ML estimates (not calculations)

ML-r2SCAN+rVV10 gives a neutral missing aluminum atom (v_{Al}) in ordered Ga₀.₂Al₀.₈Sb (Imm2, #44) (Al-rich) a ΔEf of 2.97 eV.
ML-r2SCAN+rVV10 predicts that a Ba3 Ca3 Mg1 O8 Zn1(0 0 1) slab (P1̄, #2) has an ionization potential (IP) of 3.73 eV.
an ML model of a dielectric-dependent hybrid + SOC predicts that the β-Al₁.₂₅In₀.₂₅Ga₀.₅O₃/β-Ga₁.₅In₀.₅O₃ heterojunction (substrate: β-Al₀.₂₅Ga₁.₇₅O₃(2̄01)) (remark: this method failed a lab check) has a valence band discontinuity ΔEv (positive if higher in β-Al₁.₂₅In₀.₂₅Ga₀.₅O₃) of -0.47 eV.
ML-r2SCAN predicts that Ag2 In1 P1 S1 Se3 (P1, #1) has a r2SCAN-BTE orientationally averaged lattice thermal conductivity at room temperature in the isotopically pure limit of 0.39 W/mK.
ML-r2SCAN gives Al2 Ge1 Ni3 (R3̄m, #166) a modulus of rigidity of 89 GPa.
ML-r2SCAN gives a-Zr₁₄.₅Hf₁₃.₁Al₆.₉O₆₅.₅ (remark: a learned potential made the glass) a dielectric constant κ (static) of 19.2.
ML-HSE06 gives the (10-10) surface of Zn2Ni3O8 (P63mc) (from the bulk band edges) an ionization potential (IP) of 8.19 eV.
ML-r2SCAN gives AlGaSn5 (P4/mmm) a heat of formation of 0.21 eV atom⁻¹.
ML-r2SCAN+rVV10 gives ML BiOBr/In(001) an unrelaxed separation energy per unit area of 0.29 J/m2.
ML-r2SCAN+rVV10 with HSE06 band edges gives La₂Si₂O₇(011) with a LaCu₂(101̄1) overlayer (remark: this method failed a lab check) an n-type Schottky barrier height of 2.29 eV.
ML-r2SCAN+U+rVV10 gives a Cr1 O6 Zr2(1 0 0) slab (P1̄, #2) a surface energy of 1.17 J/m2.
ML-r2SCAN gives the (103) surface of Pu2Al (Pnma) an E_vac − EF of 3.20 eV.
ML-r2SCAN with HSE06 band edges predicts that a PtTe₂/AlN(101̄0) Schottky contact (remark: this method failed a lab check) has an n-type Schottky barrier height of 2.83 eV.
ML-r2SCAN+rVV10 gives As1 F4 Na1 (P2₁/c, #14) a heat of formation of -2.53 eV atom⁻¹.
ML-r2SCAN+rVV10 predicts that SiO₂(110) [I4̄2d] with a Ta₂C(011̄1) overlayer (remark: this method failed a lab check) has a W_sep of 2.21 J/m2.
ML-HSE06 gives nitrogen replacing tellurium (N_{Te}) in Al1 Cd1 Sb1 Te1 (R3m, #160) (remark: further charges may be stable) an acceptor ionization energy (0/−) of 0.04 eV.